ZnMo4P2O15 (space group Pm), at 300 K; ML-r²SCAN+U; κL (isotopically pure) 3.01 W/m-K
orthorhombic MgCr2O6 (space group Pmm2, no. 25), 300 K; ML-r²SCAN+U; κL (isotopically pure) 3.4 W/m-K
triclinic Mn3TiSb2(PO4)6 (space group P1, no. 1), 300 K; ML-r²SCAN+U; κL (isotopically pure) 1.39 W/m-K
tetragonal Cs2Rb2NpO5 (space group P4_2/mnm, no. 136), 300 K; ML-r2SCAN; κL (isotopically pure) 1.29 W/m-K
monoclinic Zr2Rh2BiAs (space group Pm, no. 6), 300 K; ML-r2SCAN; κL (isotopically pure) 10.5 W/m-K
monoclinic Al2In3Ga5N10 (space group P2_1/m, no. 11), temperature: 300; ML-r2SCAN; isotropic average of the lattice thermal conductivity tensor at room temperature without isotopic disorder (phonon Boltzmann equation, r2SCAN meta-GGA) 48 W/m-K
C8H4CuN4NiS4 (space group P42/mmc), at 300 K; ML-r²SCAN+rVV10; κL (isotopically pure) 1.53 W/m-K
Zn2GeSiP4 (space group I-4); ML-r2SCAN; isotropic average of the lattice thermal conductivity tensor at room temperature without isotopic disorder (phonon Boltzmann equation, r2SCAN meta-GGA) 33 W/m-K
Ba6Cd3Sb4As2 (space group Cm), at 300 K; ML-r²SCAN+rVV10; κL (isotopically pure) 1.12 W/m-K
hexagonal Mg2CaSb2 (space group P-6, no. 174), temperature: 300; ML-r²SCAN+rVV10; isotropic average of the lattice thermal conductivity tensor at room temperature without isotopic disorder (phonon Boltzmann equation, r2SCAN meta-GGA) 2.53 W/m-K
MgSe (space group P42/mnm), at 300 K; ML-r²SCAN+rVV10; κL (isotopically pure) 10.1 W/m-K
triclinic LiGa2AgTe4 (space group P-1, no. 2), temperature: 300; ML-r²SCAN+rVV10; isotropic average of the lattice thermal conductivity tensor at room temperature without isotopic disorder (phonon Boltzmann equation, r2SCAN meta-GGA) 1.83 W/m-K
NaInS2 (space group R-3m), at 300 K; ML-r2SCAN; κL (isotopically pure) 3.05 W/m-K
triclinic Ca3Tm2Al6S15 (space group P1, no. 1), 300 K; ML-r2SCAN; κL (isotopically pure) 0.92 W/m-K
tetragonal CsNaTl6Se4 (space group I-4m2, no. 119), temperature: 300; ML-r²SCAN+rVV10; isotropic average of the lattice thermal conductivity tensor at room temperature without isotopic disorder (phonon Boltzmann equation, r2SCAN meta-GGA) 0.35 W/m-K
monoclinic Na2Ta4O11 (space group C2/c, no. 15); ML-r2SCAN; isotropic average of the lattice thermal conductivity tensor at room temperature without isotopic disorder (phonon Boltzmann equation, r2SCAN meta-GGA) 1.98 W/m-K
orthorhombic C3H5N3O8 (space group Cmc2_1, no. 36), 300 K; ML-r2SCAN; κL (isotopically pure) 1.39 W/m-K
Y24Cu7VO48 (space group P1), at 300 K; ML-r2SCAN; κL (isotopically pure) 4.6 W/m-K
BaSrGe4 (space group I-4), at 300 K; ML-r2SCAN; κL (isotopically pure) 0.68 W/m-K
orthorhombic Rb2CuAlP2 (space group Ibam, no. 72), 300 K; ML-r2SCAN; κL (isotopically pure) 1.98 W/m-K
Cs3Ag3Sb2 (space group R-3m); ML-r2SCAN; isotropic average of the lattice thermal conductivity tensor at room temperature without isotopic disorder (phonon Boltzmann equation, r2SCAN meta-GGA) 0.42 W/m-K
tetragonal Li2BeGeTe4 (space group I-4, no. 82); ML-r²SCAN+rVV10; isotropic average of the lattice thermal conductivity tensor at room temperature without isotopic disorder (phonon Boltzmann equation, r2SCAN meta-GGA) 5.4 W/m-K
hexagonal Nb3VP2O15 (space group P6_3mc, no. 186), temperature: 300; ML-r2SCAN; isotropic average of the lattice thermal conductivity tensor at room temperature without isotopic disorder (phonon Boltzmann equation, r2SCAN meta-GGA) 2.04 W/m-K
rhombohedral Ag2PbSnCl6 (space group R3, no. 146), temperature: 300; ML-r²SCAN+rVV10; isotropic average of the lattice thermal conductivity tensor at room temperature without isotopic disorder (phonon Boltzmann equation, r2SCAN meta-GGA) 0.34 W/m-K